Pb3Au4Ca2P in P4mm, no. 99 by ML-r²SCAN => bulk modulus 62 GPa